Q: What does ML-r2SCAN give for Sm3Sc2MoAs6Ru6 in F-43m, no. 216?
A: The Fermi-level density of states is 0.429 per eV per atom.

Task: estimate the ML-r2SCAN result for SrAg2Ga in Pnma.
Answer: interband part of Im ε(ω) at a photon energy of 1 eV 35.0

Task: estimate the ML-r2SCAN+U result for CoInRuO6 in P-31c.
Answer: transverse elastic wave velocity v_t 3.48 km s⁻¹

Task: estimate the ML-r2SCAN+U result for Ra3Mn2O8 in R-3m, no. 166.
Answer: m_dh* 8.9 m_0